These calculated values have been blurred a little, so none is exact

The Sr-C pair (Sr_Hf–C_O) in ordered Hf₀.₅Zr₀.₅O₂ [Pc] (ordered alloy phase) was studied in approximate HSE06 (remark: the host may rearrange around C_O–Sr_Hf(+2)), where its (0/2+) transition level above the valence band equals 2.48 eV. La on Hf's site next to Ta on Hf's site in monoclinic HfO2 [P21/c] was studied in approximate HSE06, where its (2-/1-) double acceptor level above the valence band equals 5.14 eV. Within approximate HSE06, B on Si's site in 3C-SiC [F-43m] (remark: at or just beyond a band edge in HSE06) is found to have a (0/1+) donor level above the valence band of 0.2 eV.